Estimates for ideal, clean interfaces

Pm-3m FeCo(110) on Cmcm CaPtO3(010)
functional: ML-predicted r2SCAN+rVV10
remark: this method failed a lab check: work of separation
work of separation per unit area: 2.88 J/m²